Estimates, from a fitted model

The room-temperature ML-estimated optical refractive index of CuNH4Cl3 comes to 1.75.

The ML-estimated refractive index n of Ba3AuSe4Cl (Pnma), for what it's worth, is 2.43.